| crystal | space group | system | theory | formation energy [eV] |
|---|---|---|---|---|
| SiAsSe | P21/c | neutral Se vacancy, Se-rich | ML-r2SCAN+rVV10 | 2.23 |
| In2AgAsS2 | I-4m2 | neutral S vacancy, S-rich limit | ML-DFT (r2SCAN) | 2.26 |
| Pd2Cd2S5 | Pbam | neutral S vacancy, S-rich limit | ML-DFT (r2SCAN) | 1.50 |
| BeCaS2 | P3m1 | neutral S vacancy, S-rich limit | ML-r2SCAN+rVV10 | 4.34 |